Estimates, from a fitted model

For each compound: ML-estimated bandgap [eV]; ML-estimated heat of formation [eV/atom]; ML-estimated Young's modulus [GPa]
MoFe₂CaBa₂O₉ = 1.79, -2.55, 140
GaNaGeSe₄ = 2.46, -0.73, 30
NaMg₁.₉Zn₀.₁BBr₂O₃ = 6.41, -2.47, 41
Ge₂Sb₂Te₄O = 0.67, -0.36, 50
AlN₀.₉₈P₀.₀₂ = 5.86, -1.62, 320
beryllium nitride (BeN₂) = 4.29, -0.39, 240
P2₁/c MgCsAsSe₃ = 1.94, -0.97, 25
zinc chromium copper sulfide (Zn₀.₅₃Cr₂Cu₀.₄₇S₄) = 1.38, -0.89, 110